Estimates from a network trained on simulations for materials that may not exist.

When the interface of PbSn<sub>x</sub>Ti<sub>1−x</sub>O<sub>3</sub> (x = 0.5) with SrHfO<sub>3</sub> on YAl<sub>0.5</sub>Lu<sub>0.5</sub>O<sub>3</sub>(001) is calculated with an ML model of a dielectric-dependent hybrid+SOC (remark: this method failed a lab check), the electron barrier from the first layer into the second is 2.15 eV.
We ran ML-r2SCAN+rVV10 with HSE06 band edges on 1L arsenene/MoSi<sub>2</sub> (110) (remark: this method failed a lab check) and found that its electron barrier is 0.70 eV.